# Surrogate-model predictions for known or invented materials

GaAs/Al<sub>0.75</sub>Ga<sub>0.25</sub>As<sub>0.875</sub>P<sub>0.125</sub> interface, (110) orientation, at the in-plane lattice constant of GaAs by ML-HSE06+SOC (remark: this method failed a lab check) => conduction band step from GaAs to Al<sub>0.75</sub>Ga<sub>0.25</sub>As<sub>0.875</sub>P<sub>0.125</sub> 0.18 eV
In0.0625Al0.125Ga0.8125As/AlP on AlAs(001) by ML-HSE06+SOC (remark: this method failed a lab check) => conduction band step from In<sub>0.0625</sub>Al<sub>0.125</sub>Ga<sub>0.8125</sub>As to AlP -0.33 eV